## film of HfLa on ZrO2
ML-DFT-r2SCAN results
remark: a learned potential made the glass; this method failed a lab check
EWF: 3.58 eV

## crystalline W3HfC4 on amorphous HfO2 with 2 O/nm² between them
ML-DFT-r2SCAN results
remark: a learned potential made the glass; this method failed a lab check
EWF: 4.80 eV

## film of crystalline Ag3Mo on Al2O3, with 4.5 O/nm² at the interface
ML-DFT-r2SCAN results
remark: a learned potential made the glass; this method failed a lab check
EWF: 5.28 eV

## film of AlPd on SiO2
ML-DFT-r2SCAN results
remark: a learned potential made the glass; this method failed a lab check
EWF: 4.20 eV

## film of crystalline Ru3Ir on HfO2
ML-DFT-r2SCAN results
remark: a learned potential made the glass; this method failed a lab check
EWF: 4.68 eV

## film of largely disordered LuTi on HfO2
ML-DFT-r2SCAN results
remark: a learned potential made the glass; this method failed a lab check
EWF: 3.40 eV

## film of largely disordered AgZr on HfSiO4, with 2 O/nm² at the interface
ML-DFT-r2SCAN results
remark: a learned potential made the glass; this method failed a lab check
EWF: 3.93 eV

## film of Cu3Mo on ZrO2
ML-DFT-r2SCAN results
remark: a learned potential made the glass; this method failed a lab check
EWF: 4.04 eV